| Compound | Space group | Case | Functional | Remark | Result |
|---|---|---|---|---|---|
| monoclinic Sn2Zn2As3P | C2, no. 5 | - | ML-r²SCANh | without LO-TO splitting | highest phonon wavenumber at q = 0 (without LO–TO splitting) 324 1/cm |
| Ti2O4 | P21/c | (110) surface | ML-r²SCAN+rVV10 | - | specific surface energy 1.31 J m-2 |
| monoclinic C5H10N2O | Cc, no. 9 | S-on-H substitution | an ML model of the study of a defect (r²SCAN, against HSE06's band edges, with one trapped carrier's self-interaction removed) | further charges may be stable | defect formation enthalpy at mid-gap EF under the growth conditions most favourable to the defect 2.20 eV |
| a-Al2O3 with a Nb3Mg overlayer | - | - | ML-DFT (r2SCAN) | a learned potential made the glass; this method failed a lab check | metal gate effective work function 3.47 eV |
| triclinic Se22H24V2O18 | P-1, no. 2 | - | ML-r²SCAN+rVV10 | - | effective mass of electrons 4.2 m0 |
| In0.875Ga0.125As/In0.375Al0.625As0.25Sb0.75 on Zn0.625Cd0.375Se(001) | - | - | ML-HSE06 with spin–orbit coupling | this method failed a lab check | ΔEv (In0.875Ga0.125As relative to In0.375Al0.625As0.25Sb0.75) -0.47 eV |
| amorphous Al42Zr31Hf27 oxide | - | - | ML-DFT (r2SCAN) | a learned potential made the glass | εs 16.3 |
| a-SiAlOxNy (Si:Al = 68:32, O:N = 92:8) | - | - | ML-DFT (r2SCAN) | a learned potential made the glass | estimated electronic gap counting tail states 4.15 eV |
| monoclinic Cu2VO7As | Cc, no. 9 | - | ML-r²SCAN+U | - | shear modulus 36.2 GPa |
| triclinic Mn8La7F45 | P1, no. 1 | - | ML-r²SCAN+U | - | effective mass of a hole (m*h) 25.1 m0 |
| interface of In0.75Ga0.25As0.375P0.625 with In0.125Al0.875As0.625Sb0.375, (001) orientation, at the in-plane lattice constant of InP | - | - | ML-HSE06 with spin–orbit coupling | this method failed a lab check | ΔEv (In0.75Ga0.25As0.375P0.625 relative to In0.125Al0.875As0.625Sb0.375) -0.22 eV |
| orthorhombic Pd3La2Si5 | Ibam, no. 72 | (3 2 1) slab | ML-RPBE | - | E_ads(C) from RPBE 2.54 eV |
| monoclinic MgSO3 | P21/c, no. 14 | temp. 300 K | ML-DFT (r2SCAN) | - | κ_lat without phonon-isotope scattering 6.2 W/(m·K) |
| a-Sb0.47P0.24Te0.29 | - | - | ML-r²SCAN+rVV10 | a learned potential made the glass | formation energy 0.09 eV atom⁻¹ |
| hexagonal NiTiP | P-62m, no. 189 | Ni–Ti exchange defect, charge: 0 | ML-DFT (r2SCAN) | - | E_f (close antisite pair) 1.96 eV |
| orthorhombic Ba7TeO5 | Cmcm, no. 63 | - | ML-r²SCAN+rVV10 | - | heat of formation -2.47 eV atom⁻¹ |
| Ru in Al at 500 K | - | - | ML-DFT (r2SCAN) | - | intergranular segregation free energy -0.48 eV |
| amorphous Si51Li37Al12 oxide | - | - | ML-r²SCAN+rVV10 | a learned potential made the glass | formation energy -2.88 eV atom⁻¹ |
| amorphous Al66Si17Y17 oxide | - | - | an ML model of a learned potential | - | mass density (ρ) 3.25 g/cm³ |
| interface of In0.1875Al0.75Ga0.0625As with In0.3125Ga0.6875As, (001) orientation, at the in-plane lattice constant of InP | - | - | ML-HSE06 with spin–orbit coupling | this method failed a lab check | ΔEv (In0.1875Al0.75Ga0.0625As relative to In0.3125Ga0.6875As) -0.38 eV |
| GaAs0.5Sb0.5/GaAs0.875P0.125 on InP(110) | - | - | ML-HSE06 with spin–orbit coupling | this method failed a lab check | ΔEc (GaAs0.875P0.125 relative to GaAs0.5Sb0.5) -0.40 eV |
| a-Ga0.07Sb0.09Te0.07Se0.77 | - | - | an ML model of a learned potential | - | mass density (ρ) 4.62 g/cm³ |
| Ir(001) on Si2N2O(110) (sinoite structure) | - | - | ML-r²SCAN+rVV10 | this method failed a lab check | interfacial work of separation 2.47 J m-2 |
| orthorhombic NiY3Ge7 | Amm2, no. 38 | - | ML-DFT (r2SCAN) | - | Drude plasma frequency 3.79 eV |